The following values are all machine-learning estimates of the named functional's results, rather than calculations or measurements. Some random noise has been added.

With ML-estimated DFT-HSE06, the association energy (neutral defects, energy cost of separating the pair) for a W dopant on a Zn site next to a Se vacancy in ZnSe is 1.06 eV.
The ML-estimated DFT-HSE06 data give the neutral-pair binding energy for the first-neighbour pair formed by N at a site normally held by Se and the S adatom in ML WSe2 as 1.1 eV.
Next is Fe on Ti's site next to interstitial Ta in anatase TiO2 (I41/amd), where ML-estimated DFT-HSE06 puts the association energy for neutral pair from neutral constituents (positive means attraction) at 4.39 eV.
ML-estimated DFT-HSE06 puts the binding energy of the complex (> 0 is attractive) for neutral pair from neutral constituents for interstitial hafnium paired with a strontium monovacancy in antiferrodistortive O<sub>3</sub>SrTi at 8.3 eV.
Based on ML-estimated DFT-HSE06, the binding energy E_b for neutral defects (> 0 is attractive) for the complex formed by an interstitial lithium atom and a scandium-on-copper substitution in Cu2O (copper oxide) (Pn-3m) is estimated at 1.6 eV.
The table lists the ML-estimated DFT-HSE06 binding energy (isolated defects minus complex) for neutral pair from neutral constituents for a bismuth–carbon defect pair (Bi_O–C_O) in MgO as 2.4 eV.
According to ML-estimated DFT-HSE06, the binding energy E_b for neutral defects (positive means attraction) for a complex of a missing Zn atom and a Bi-for-O substitution (VZn–BiO) in B4 ZnO equals 4.6 eV.
Going by ML-estimated DFT-HSE06, the pairing energy for neutral defects (isolated defects minus complex) for As on O's site next to Te on O's site in HfSiO4 (I41/amd) should be 1.1 eV.
Q: What is the ML-estimated DFT-HSE06 Eb (neutral defects, energy cost of separating the pair) for the C_{S}–Ge_{Zn} complex in cubic ZnS? A: 5.35 eV.
Question: For interstitial Pd next to interstitial Ru in ZnTe (F-43m), what is the pair binding energy (energy cost of separating the pair) for neutral defects in ML-estimated DFT-HSE06? Answer: about 0.7 eV.
This section concerns a vacancy of O next to Ru on Zn's site in wurtzite ZnO (P63mc), whose binding energy (positive if they attract) (between neutral defects) in ML-estimated DFT-HSE06 is 0.5 eV.
With ML-estimated DFT-HSE06, the pairing energy (energy cost of separating the pair) for neutral defects for a pair made of Te incorporated on the O sublattice and interstitial Co in sinoite (disilicon dinitride oxide) is 0.5 eV.
The ML-estimated DFT-HSE06 data give the binding energy (positive if they attract) (between neutral defects) for Pd substituting for Sn complexed with interstitial Zr in rutile SnO₂ as 4.3 eV.
Going by ML-estimated DFT-HSE06, the binding energy (positive if they attract) (between neutral defects) for a palladium–bromine defect pair (Pd(i)–Br(O)) in bromellite (beryllium oxide) should be about 0.48 eV.
The value we adopt for the ML-estimated DFT-HSE06 pairing energy for neutral defects (isolated defects minus complex) of a Cd–Bi defect pair (Cd_Ga–Bi_O) in beta-Ga2O3 is about 1.87 eV.
[ML-estimated DFT-HSE06] The binding energy Eb (neutral pair from neutral constituents, positive means attraction) for a pair made of Co in an interstitial position and H in an interstitial position in wurtzite beryllia is 0.93 eV.
ML-estimated DFT-HSE06 predicts the E_bind (isolated defects minus complex) for neutral defects for a vacancy of Ge next to interstitial Na in alpha-quartz GeO2 (P3121) to be 5.4 eV.
